Surrogate-model predictions

ML-HSE06 run on wurtzite ZnO, tin-tantalum pair (Sn(Zn)–Ta(Zn)) (remark: shallow levels aren't counted) finished: transition level below conduction band (+3/+2) = 0.81 eV
ML-predicted HSE06 run on alpha-quartz SiO2 (P3221), N on O's site next to a vacancy of Si finished: binding energy (positive if they attract) (N_O(-1) + v_Si(-4) → N_O–v_Si(-5)) = -2.43 eV
surrogate HSE06 run on 4H-SiC (P63mc), Ag on Si's site next to Si on C's site finished: binding energy (positive if they attract) (between neutral defects) = 1.4 eV
surrogate HSE06 run on rutile TiO2, arsenic-lanthanum pair (As(Ti)–La(Ti)) finished: binding energy (positive if they attract) (As_Ti(+1) + La_Ti(0) → As_Ti–La_Ti(+1)) = 0.32 eV